Machine-learning estimates, not calculations

formula, method, remark, result
Cmcm Pd3Te2(010) on F-43m AlSb(100), estimated r²SCAN+rVV10, this method failed a lab check: work of separation, work of separation per unit area 1.7 J m-2
PtSi(100) grown on FeAl3Si2(001), estimated r²SCAN+rVV10, -, work of separation per unit area 3.3 J m-2
ZrIr3(100) grown on Co2MnGe(110), estimated r²SCAN+rVV10, -, work of separation per unit area 5 J m-2
P63/mmc Be(10-11) on Pm-3m NiAl(111), estimated r²SCAN+rVV10, -, work of separation per unit area 3.7 J m-2
ThP(100) grown on Fe3Al(100), estimated r²SCAN+rVV10, -, work of separation per unit area 3 J m-2
MoSi2(101) grown on cubic CdS(100), estimated r²SCAN+rVV10, this method failed a lab check: work of separation, work of separation per unit area 1.9 J m-2
BaSnO3(100) grown on CsAu(110), estimated r²SCAN+rVV10, -, work of separation per unit area 1 J m-2
TiC(100) grown on LaMg(100), estimated r²SCAN+rVV10, -, work of separation per unit area 2.2 J m-2
BeO(10-10) grown on SrCaSn(001), estimated r²SCAN+rVV10, -, work of separation per unit area 1 J m-2
Rh(111) grown on TiO(001), estimated r²SCAN+rVV10, -, work of separation per unit area 3.7 J m-2
hexagonal CdSe(11-20) grown on SrWO4(112), estimated r²SCAN+rVV10, -, work of separation per unit area 0.6 J m-2
Ca4P2O(001) grown on CdO(100), estimated r²SCAN+rVV10, -, work of separation per unit area 1.2 J m-2
hexagonal NbN(10-10) grown on SrCN2(11-20), estimated r²SCAN+rVV10, this method failed a lab check: work of separation, work of separation per unit area 0.9 J m-2
VTc(110) grown on BaNbO3(100), estimated r²SCAN+rVV10, -, work of separation per unit area 2.6 J m-2
Fm-3m Co2MnSi(111) on Pnma Pt3Ge2(100), estimated r²SCAN+rVV10, -, work of separation per unit area 4 J m-2
Fm-3m Al(111) on P63/mmc Lu(10-11), estimated r²SCAN+rVV10, -, work of separation per unit area 2.6 J m-2
CuS2(100) grown on BaSnO3(100), estimated r²SCAN+rVV10, this method failed a lab check: work of separation, work of separation per unit area 0.7 J m-2
Ag(111) grown on BaNbO3(110), estimated r²SCAN+rVV10, -, work of separation per unit area 1 J m-2
Ni3Se2(10-11) grown on Fe3Si(110), estimated r²SCAN+rVV10, -, work of separation per unit area 2.1 J m-2
TiRe(111) grown on Pd(110), estimated r²SCAN+rVV10, -, work of separation per unit area 5.5 J m-2
Fm-3m PrH2(110) on P-6m2 WC(10-11), estimated r²SCAN+rVV10, -, work of separation per unit area 2.7 J m-2
Nb5B6(010) grown on Ni2Si(101), estimated r²SCAN+rVV10, -, work of separation per unit area 4.6 J m-2
Nb3Te(111) grown on tetragonal HfO2(101), estimated r²SCAN+rVV10, this method failed a lab check: work of separation, work of separation per unit area 2 J m-2
Hf(0001) in contact with YTaO4(−111), estimated r²SCAN+rVV10, this method failed a lab check: a work of adhesion's change between two substrates, interface separation energy 2.1 J m-2
Zr2Ni(211) grown on NiAl(110), estimated r²SCAN+rVV10, -, work of separation per unit area 3.4 J m-2
MnSb(10-11) grown on NbAs(101), estimated r²SCAN+rVV10, -, work of separation per unit area 2.3 J m-2
Ti2AlC(0001) grown on BP(111)A, estimated r²SCAN+rVV10, this method failed a lab check: work of separation, work of separation per unit area 5 J m-2
Mo5Ge3(110) grown on rhombohedral GeTe(11-20), estimated r²SCAN+rVV10, this method failed a lab check: work of separation, work of separation per unit area 2.3 J m-2
Im-3m V(100) on Pnnm NiSb2(101), estimated r²SCAN+rVV10, -, work of separation per unit area 2.8 J m-2
MgCu2(111) grown on Ti3InN(111), estimated r²SCAN+rVV10, -, work of separation per unit area 3.4 J m-2
Ag3Sn(021) grown on Sn(100), estimated r²SCAN+rVV10, -, work of separation per unit area 1.2 J m-2
NdCd(100) grown on BaCO3(001), estimated r²SCAN+rVV10, this method failed a lab check: work of separation, work of separation per unit area 1 J m-2